Output of a DFT surrogate for known or invented materials (not first-principles results)

ML-r2SCAN+U predicts that MgGa2GeO6 in C2/c has a zero-point energy correction of 74.1 meV per atom.
ML-r2SCAN+rVV10 predicts that Ba5Se4S in Immm has a zero-point energy correction of 19.3 meV per atom.
ML-r2SCAN predicts that Mg6Sn2Ge in Immm has a zero-point energy correction of 32.7 meV per atom.
ML-r2SCAN gives Gd6SeO12 in P-3m1 a zero-point energy correction of 59.6 meV per atom.
ML-r2SCAN+rVV10 predicts that Ba2(BF4)F3 in Pnma has a zero-point energy correction of 59.1 meV per atom.
ML-r2SCAN+U gives MgV3FeSbO11 in P3 a zero-point energy correction of 73.0 meV per atom.
ML-r2SCAN+U gives Cs2K2MnFeBr8 in P2_1/m a zero-point energy correction of 17.2 meV per atom.
ML-r2SCAN gives LaMnTe2 in P2_1/c a zero-point energy correction of 19.5 meV per atom.
ML-r2SCAN+rVV10 gives Ag2MgSiTe4 in I-42m a zero-point energy correction of 25.7 meV per atom.
ML-r2SCAN predicts that MgGa2C2 in Cmce has a zero-point energy correction of 66.2 meV per atom.
ML-r2SCAN gives LaSbSiO6 in P312 a zero-point energy correction of 77 meV per atom.
ML-r2SCAN predicts that BeHf6N4 in C2/m has a zero-point energy correction of 56.3 meV per atom.
ML-r2SCAN+U predicts that PbP2O6 in C2/c has a zero-point energy correction of 91 meV per atom.
ML-r2SCAN+rVV10 gives AsSb2Se3 in P-3m1 a zero-point energy correction of 21.5 meV per atom.
ML-r2SCAN+U gives Ca2CoCuH6F in P-3m1 a zero-point energy correction of 128 meV per atom.
ML-r2SCAN+U gives MnIrF6 in R-3 a zero-point energy correction of 52.4 meV per atom.
ML-r2SCAN predicts that Al6Pt13Tl4 in Im-3m has a zero-point energy correction of 26.5 meV per atom.
ML-r2SCAN+rVV10 predicts that GaAsSe2S2 in P1 has a zero-point energy correction of 35.7 meV per atom.
ML-r2SCAN+rVV10 gives mercury dibromide (HgBr2) in P4_2/nmc a zero-point energy correction of 16.0 meV per atom.
ML-r2SCAN+rVV10 gives AgZn2GaSe4 in Pmn2_1 a zero-point energy correction of 27.3 meV per atom.
ML-r2SCAN gives Ga7BP8 in F-43m a zero-point energy correction of 51.5 meV per atom.
ML-r2SCAN predicts that ZnRh2SiS6 in Cm has a zero-point energy correction of 49.9 meV per atom.
ML-r2SCAN gives Ba4CuGa2S6F4 in Cmce a zero-point energy correction of 34.5 meV per atom.
ML-r2SCAN predicts that Sr2Y2O5 in C2/m has a zero-point energy correction of 51.3 meV per atom.